Machine-learning estimates, not calculations

## t-HfO<sub>2</sub>(001) with a Ca<sub>4</sub>As<sub>2</sub>O(001) overlayer
surrogate r²SCAN+rVV10 results
separation work: 0.94 J/m^2